Machine-learning estimates, not calculations

R-3m NaInSe2(10-14) on Pnma SrHfO3(001) by ML-estimated r2SCAN+rVV10 => work of separation per unit area 0.74 J/m2
Ti₅Se₄(110) [I4/m] on Cu(110) [Fm3̄m] by ML-estimated r2SCAN+rVV10 => work of separation per unit area 1.66 J/m2
Cu3Au(111) on C(111) (diamond structure) by ML-estimated r2SCAN+rVV10 (remark: this method failed its lab check) => interface separation energy 1.3 J/m2
La(001) in contact with rutile-type TiO₂(101) by ML-estimated r2SCAN+rVV10 (remark: this method failed a lab check: a work of adhesion's change between two substrates) => interface separation energy 2.2 J/m2